Estimates from a network trained on simulations for possibly hypothetical materials

Calculations on AuSbSr (space group P-31m, trigonal) with ML-HSE06 yield a predicted bandgap energy of 0.0 eV.